A fitted model's guesses for materials that may not exist:

According to ML-r²SCAN, OY2 (space group Imma) has a bulk resistivity at room temperature of 69 μΩ cm.
According to ML-r²SCAN, Ag4 B3 Ca2 Ga11 (space group Pmmm) has a bulk resistivity at room temperature of 27.9 μΩ cm.
At the ML-r²SCAN level, Y7V9Mo2Ru6 (space group I4/m) shows a bulk resistivity at room temperature of 96 μΩ cm.
According to ML-GGA-PBEsol, B2 Ga1 Ru3 (space group P6/mmm) has a bulk resistivity at room temperature of 26.0 μΩ cm.
According to ML-r²SCAN, L12 Mg₃Sn has a bulk resistivity at room temperature of 11.0 μΩ cm.
At the ML-GGA-PBEsol level, O4 Pt3 Rh1 (space group Im3̄m) shows a bulk resistivity at room temperature of 13.2 μΩ cm.
According to ML-r²SCAN, InGaBiAu4 (space group P4/mmm) has a bulk resistivity at room temperature of 18.7 μΩ cm.
At the ML-r²SCAN level, Cu2 Na1 P2 (space group I4/mmm) shows a bulk resistivity at room temperature of 11.8 μΩ cm.
At the ML-r²SCAN level, Rh3 S2 Tl2 (space group R3̄m) shows a bulk resistivity at room temperature of 93 μΩ cm.
According to ML-r²SCAN, Fe3 Mn5 Si16 (space group P6₃/mmc) has a bulk resistivity at room temperature of 97 μΩ cm.
According to ML-r²SCAN, Ba2Ca4B12Ru15 (space group Fmmm) has a bulk resistivity at room temperature of 62 μΩ cm.
At the ML-r²SCAN level, NbNi12Sb3 (space group Pmm2) shows a bulk resistivity at room temperature of 42.6 μΩ cm.
At the ML-GGA-PBEsol level, O2 Ti1 Zr1 (space group R3̄m) shows a bulk resistivity at room temperature of 29.3 μΩ cm.
At the ML-PBEsol + SOC level, C1 Ge3 La5 Ta7 (space group I4̄3m) shows a bulk resistivity at room temperature of 212 μΩ cm.
According to ML-r²SCAN, Al5 Cu3 Sr1 (space group Pnma) has a bulk resistivity at room temperature of 17.6 μΩ cm.
At the ML-r²SCAN level, MgCu2Ge (space group P63/mmc) shows a bulk resistivity at room temperature of 13.1 μΩ cm.
According to ML-r²SCAN, Hg3 Mg5 Ru2 Sn3 (space group I4mm) has a bulk resistivity at room temperature of 34.2 μΩ cm.
According to ML-PBEsol + SOC, P2 Sb4 Ti3 Zr8 (space group P4₃32) has a bulk resistivity at room temperature of 130 μΩ cm.
According to ML-r²SCAN, Ag2 Ge3 Sr3 (space group Cmcm) has a bulk resistivity at room temperature of 58 μΩ cm.
At the ML-GGA-PBEsol level, Bi2 Mg6 N1 (space group Fm3̄m) shows a bulk resistivity at room temperature of 40.4 μΩ cm.
At the ML-GGA-PBEsol level, Co24 Fe7 Sn1 (space group Pm3̄m) shows a bulk resistivity at room temperature of 8.8 μΩ cm.
At the ML-r²SCAN level, Ag4 Mg4 P1 Rh4 (space group Fd3̄m) shows a bulk resistivity at room temperature of 23.1 μΩ cm.
According to ML-r²SCAN, In1 N4 Ti5 (space group Ama2) has a bulk resistivity at room temperature of 55 μΩ cm.
According to ML-r²SCAN, TiFe3 (space group Fm-3m) has a bulk resistivity at room temperature of 16.1 μΩ cm.
According to ML-r²SCAN, FeN2Se2 (space group C2/m) has a bulk resistivity at room temperature of 66 μΩ cm.
According to ML-GGA-PBEsol, Au1 In6 La2 Pr1 Y2 (space group P31m) has a bulk resistivity at room temperature of 67 μΩ cm.
According to ML-r²SCAN, Ca3 Pr2 Si6 Y1 (space group Cmmm) has a bulk resistivity at room temperature of 65 μΩ cm.
At the ML-r²SCAN level, Ba1 Co2 Ge17 Ni47 (space group C2) shows a bulk resistivity at room temperature of 63 μΩ cm.
According to ML-r²SCAN, Cu4 In2 Ir6 La1 Y2 (space group R3m) has a bulk resistivity at room temperature of 57 μΩ cm.
At the ML-r²SCAN level, P2 Sc3 Se1 (space group Immm) shows a bulk resistivity at room temperature of 15.5 μΩ cm.
According to ML-GGA-PBEsol, Fe1 Sn3 Ti5 (space group P6₃/mcm) has a bulk resistivity at room temperature of 107 μΩ cm.
According to ML-r²SCAN, F2 Hf6 Mo1 Zn3 (space group Cm) has a bulk resistivity at room temperature of 97 μΩ cm.